Estimated by a model fitted to DFT

When the body-centered cubic Na(110)/hexagonal MnSb(101̄1) interface is calculated with ML-predicted r2SCAN+rVV10, the interfacial work of separation is 1.29 J/m^2. When the interface between Os(0001) and corundum-type In₂O₃(0001) is calculated with ML-predicted r2SCAN+rVV10 (remark: this method failed a lab check: a work of adhesion's change between two substrates), the interfacial work of separation is 1.26 J/m^2. When the interface between TiAl(101) and baddeleyite-type ZrO₂(001) is calculated with ML-predicted r2SCAN+rVV10 (remark: this method failed a lab check: a work of adhesion's change between two substrates), the interfacial work of separation is 2.18 J/m^2. When the B2 LiTl(111)/tetragonal Mo₅Ge₃(110) interface is calculated with ML-predicted r2SCAN+rVV10, the interfacial work of separation is 1.97 J/m^2. We ran ML-predicted r2SCAN+rVV10 on NiAl(110) on Si-ended V3Si(111) (A15 structure) (remark: this method has passed no lab check, and failed one on pairs that react) and found that its interfacial work of separation is 3.33 J/m^2. When Nb(110) on PbWO4(001) (scheelite structure) is calculated with ML-predicted r2SCAN+rVV10 (remark: this method failed a lab check: a work of adhesion's change between two substrates), the interfacial work of separation is 1.84 J/m^2. When the hexagonal LaZn₅(0001)/cubic YIr₂(111) interface is calculated with ML-predicted r2SCAN+rVV10, the interfacial work of separation is 3.76 J/m^2. We ran ML-predicted r2SCAN+rVV10 on the bct In(001)/cubic InAs(100) interface (remark: this method failed a lab check: work of separation) and found that its interfacial work of separation is 1.02 J/m^2. When the CrSi2-type NbGe₂(101̄0)/FeSi-type PdGa(110) interface is calculated with ML-predicted r2SCAN+rVV10, the interfacial work of separation is 3.19 J/m^2. We ran ML-predicted r2SCAN+rVV10 on Cmcm VB(001) on P63/mmc MoSe2(0001) (remark: this method failed a lab check: work of separation) and found that its interfacial work of separation is 1.02 J/m^2. When the orthorhombic Ir₂Si(001)/cementite-type Cr₃C(011) interface is calculated with ML-predicted r2SCAN+rVV10, the interfacial work of separation is 5.03 J/m^2. We ran ML-predicted r2SCAN+rVV10 on the interface between Pb(001) and CaO(001) (remark: this method failed a lab check: a work of adhesion's change between two substrates) and found that its interfacial work of separation is 0.43 J/m^2. We ran ML-predicted r2SCAN+rVV10 on the tetragonal CoSn₂(101)/hexagonal Ti(101̄0) interface and found that its interfacial work of separation is 3.26 J/m^2. When the ζ-Fe2N-type W₂C(101)/full-Heusler Co₂FeAl(111) interface is calculated with ML-predicted r2SCAN+rVV10, the interfacial work of separation is 4.95 J/m^2. We ran ML-predicted r2SCAN+rVV10 on the cubic Fe(110)/tetragonal TeO₂(100) interface (remark: this method failed a lab check: work of separation) and found that its interfacial work of separation is 1.45 J/m^2. When the hexagonal MnAs(101̄0)/C49 ZrSi₂(021) interface is calculated with ML-predicted r2SCAN+rVV10, the interfacial work of separation is 1.86 J/m^2. We ran ML-predicted r2SCAN+rVV10 on the hexagonal Co(101̄0)/orthorhombic NiSi(011) interface and found that its interfacial work of separation is 3.47 J/m^2. When the half-Heusler LiAlSi(100)/tetragonal BaZrN₂(001) interface is calculated with ML-predicted r2SCAN+rVV10, the interfacial work of separation is 2.01 J/m^2. We ran ML-predicted r2SCAN+rVV10 on I41md TaAs(103) on Pm-3m HfRu(111) and found that its interfacial work of separation is 3.39 J/m^2. We ran ML-predicted r2SCAN+rVV10 on Ce(111) on KCl(110) (rock salt structure) (remark: this method failed a lab check: a work of adhesion's change between two substrates) and found that its interfacial work of separation is 0.6 J/m^2. When the bct In(101)/face-centered cubic Ag(100) interface is calculated with ML-predicted r2SCAN+rVV10, the interfacial work of separation is 1.69 J/m^2. We ran ML-predicted r2SCAN+rVV10 on the B2 ThTe(110)/cubic HfW₂(110) interface and found that its interfacial work of separation is 3.2 J/m^2. When the cubic Li₂Se(110)/half-Heusler TmNiSb(110) interface is calculated with ML-predicted r2SCAN+rVV10, the interfacial work of separation is 1.35 J/m^2. When Fm-3m Na2S(111) on R-3 Te4O9(0001) is calculated with ML-predicted r2SCAN+rVV10, the interfacial work of separation is 0.66 J/m^2.